Estimated by a model fitted to DFT

1. GeO2 (P3121), migration of interstitial P, α-quartz, charge +1: surrogate r2SCAN migration enthalpy 1.33 eV
2. wurtzite AlN, P substituting for N directly beside the N_i defect: surrogate HSE06 binding energy of the neutral pair 0.72 eV
3. SiC, vacancy-mediated Fe_Si (V_Si partner) carrying total charge -1, 4H: ML-estimated r2SCAN rate-limiting migration barrier 3.51 eV
4. ZnSe, Fe_int^0, zinc-blende: ML-predicted r2SCAN kinetic barrier to long-range diffusion 0.56 eV
5. HfO2 (Pca21), N on O's site next to interstitial N: estimated HSE06 binding energy of the neutral pair 1.8 eV
6. Y3Al5O12, Ni(i) with charge +1, garnet: estimated r2SCAN diffusion barrier 0.5 eV
7. bulk 2H-MoS2, Ga atom occupying a Mo site beside As replacing a S atom: ML-estimated HSE06 binding energy when E_F lies at mid-gap -0.02 eV
8. zinc-blende GaSb, nearest-neighbour configuration of interstitial N and a single Ga vacancy: estimated HSE06 binding energy at E_F = the conduction band's bottom 0.09 eV
9. alpha-Al2O3 (R-3c), Be_i interstitial beside a lithium atom occupying an aluminum site: ML-predicted HSE06 (remark: shallow levels aren't counted) transition level above valence band (+1/0) 0.65 eV
10. β-Ga2O3, Si_Ga-Li_i pair: ML-HSE06 defect-pair binding energy for Si_Ga(+1) + Li_i(+1) → Si_Ga–Li_i(+2) -0.36 eV
11. silicon, As(Si) diffusing via V(Si) with charge +2: ML-estimated r2SCAN migration barrier 1.44 eV
12. zircon-type HfSiO4, Mg on the Si sublattice immediately neighbouring substitutional Y on the Hf site: ML-HSE06 binding energy for E_F pinned at the valence band's top 0.51 eV